Machine-learning estimates for known or invented materials (not simulated directly)

Crystal  Functional  Remark  Young's modulus [GPa]
amorphous Si84Co13Y3 oxide  ML-r2SCAN+rVV10  a learned potential made the glass  66
melt-quenched amorphous titanium hafnium aluminum oxide (Hf/(Ti+Hf+Al) = 0.36, Al/(Ti+Hf+Al) = 0.13)  ML-r2SCAN+rVV10  a learned potential made the glass  136
melt-quenched amorphous Zr–H (63 at.% Zr and 37 at.% H, 2.096 g/cc)  ML-r2SCAN+rVV10  a learned potential made the glass  90
melt-quenched amorphous aluminum tin oxide (Sn/(Al+Sn) = 0.31)  ML-r2SCAN+rVV10  a learned potential made the glass  156
melt-quenched amorphous As–P–Se (35 at.% As, 29 at.% P and 36 at.% Se)  ML-r2SCAN+rVV10  a learned potential made the glass  20.0
melt-quenched amorphous P–Se–S (4 at.% P, 18 at.% Se and 78 at.% S)  ML-r2SCAN+rVV10  a learned potential made the glass  10.6
amorphous In66Zn13Al12B9 oxide  ML-r2SCAN+rVV10  a learned potential made the glass  105
a-Co–Nb (92 at.% Co and 8 at.% Nb)  ML-r²SCAN  a learned potential made the glass; the modulus is about 15% above a fully relaxed glass's  161
amorphous Si60B31Co9  ML-r²SCAN  a learned potential made the glass; the modulus is about 15% above a fully relaxed glass's  119
melt-quenched amorphous Ga–Ge–Te–Se (13 at.% Ga, 4 at.% Ge, 16 at.% Te and 67 at.% Se)  ML-r2SCAN+rVV10  a learned potential made the glass  18.3
melt-quenched amorphous aluminum hafnium titanium oxide (Hf/(Al+Hf+Ti) = 0.15, Ti/(Al+Hf+Ti) = 0.12)  ML-r2SCAN+rVV10  a learned potential made the glass  157
melt-quenched amorphous Ti–Te–Se (44 at.% Ti, 13 at.% Te and 43 at.% Se)  ML-r2SCAN+rVV10  a learned potential made the glass  55
melt-quenched amorphous Ta–Si–As–Se (20 at.% Ta, 14 at.% Si, 46 at.% As and 20 at.% Se)  ML-r2SCAN+rVV10  a learned potential made the glass  47.8
a-Co–Ni–B (84 at.% Co, 5 at.% Ni and 11 at.% B)  ML-r²SCAN  a learned potential made the glass; the modulus is about 15% above a fully relaxed glass's  159
melt-quenched amorphous As–Se (4 at.% As and 96 at.% Se)  ML-r2SCAN+rVV10  a learned potential made the glass  11.5
amorphous Si56Al44 oxynitride with 80% N  ML-r2SCAN+rVV10  a learned potential made the glass  224
a-Co–Hf–B (42 at.% Co, 21 at.% Hf and 37 at.% B)  ML-r²SCAN  a learned potential made the glass; the modulus is about 15% above a fully relaxed glass's  204
melt-quenched amorphous B–N (64 at.% B and 36 at.% N, 2.550 g/cc)  ML-r2SCAN+rVV10  a learned potential made the glass  320
melt-quenched amorphous Ag–Se (33 at.% Ag and 67 at.% Se)  ML-r2SCAN+rVV10  a learned potential made the glass  29.8
melt-quenched amorphous Si-Zr-O (cation ratio Si:Zr = 98:2)  ML-r2SCAN+rVV10  a learned potential made the glass  67
melt-quenched amorphous titanium aluminum oxide (Al/(Ti+Al) = 0.14)  ML-r2SCAN+rVV10  a learned potential made the glass  129
melt-quenched amorphous germanium tellurium oxide (Ge₀.₆Te₀.₄O₂)  ML-r2SCAN+rVV10  a learned potential made the glass  50.4
a-Fe–Y–B (85 at.% Fe, 5 at.% Y and 10 at.% B)  ML-r²SCAN  a learned potential made the glass; the modulus is about 15% above a fully relaxed glass's  134
melt-quenched amorphous Ge–Te–Se (27 at.% Ge, 37 at.% Te and 36 at.% Se)  ML-r2SCAN+rVV10  a learned potential made the glass  17.6